Estimates, from a fitted model

# ML-estimated Debye temperature [kelvin]
B₂Cl₂Ta 264
In₂S₇Si₂ 252
YPtSi 303
Cl₄INa₃Pd 179
AsIr 290
AgH6SiN2ClO2 312
Ba₀.₉₂Co₄Sb₁₀.₈₅Sn₁.₁₅ 284
Ce₀.₄Ba₀.₆PdB₃ 428
TiB1.9Al0.1 1156
InIrLi₄ 255
SbSn₂Tb 207
Cu₂Zr 307
Ge₃HfLa (P6₃/mmc, No. 194) 307
SrNiP3 386
Ce2AuGa7.97Ge0.03 (P4/mmm) 274
Al₃B₇Sc 884